ScPd6Ge6 (No. 71) | ML-DFT-r2SCAN | reflectance (650 nm) 57.0 %
Rh2Ni (No. 139) | ML-DFT-r2SCAN | interband ε2 (1.5 eV) 43.2
Ra3Fe2TiO8 (Ama2) | ML-r2SCAN+U | elastic constant (C44) 49.2 GPa
Ga0.625In0.375As/In0.875Ga0.125As0.75P0.25 heterostructure, coherently strained to (110)-oriented GaAs | ML-HSE06 + spin-orbit coupling | estimated first layer's gap 0.84 eV